Rough figures, taken from calculations and perturbed at random

{"compound": "monoclinic HfO2", "system": "fluorine in place of one oxygen atom next to a vacancy on the oxygen site", "method": "approximate HSE06", "E(+3/+2) − E_VBM [eV]": 3.71}
{"compound": "monoclinic ZrO2", "system": "F_O-Y_Zr complex", "method": "approximate HSE06", "binding energy evaluated at the conduction band's bottom [eV]": 0.33}
{"compound": "HfZrO4", "space_group": "Pc", "system": "Si on the Hf site paired with a W_Hf substitution, an ordered alloy", "method": "approximate HSE06", "energy of the 0/-1 transition below the conduction band bottom [eV]": 1.48}
{"compound": "corundum (Al2O3)", "system": "1NN complex of the O monovacancy with one Si atom in place of a host Al atom", "method": "approximate HSE06", "remark": "Si_Al–v_O can rearrange into a lower defect", "reaction energy gain for Si_Al(+1) + v_O(0) → Si_Al–v_O(+1) [eV]": 0.19}
{"compound": "wurtzite GaN", "system": "Ca on Ga's site next to Zn on Ga's site", "method": "approximate HSE06", "remark": "the host may rearrange around Ca_Ga–Zn_Ga(+1)", "transition level below conduction band (+1/-1) [eV]": 2.74}
{"compound": "4H-SiC", "system": "single Cl atom replacing C and the P-on-C substitution on neighbouring sites", "method": "approximate HSE06", "+1/0 level relative to the VBM [eV]": 2.53}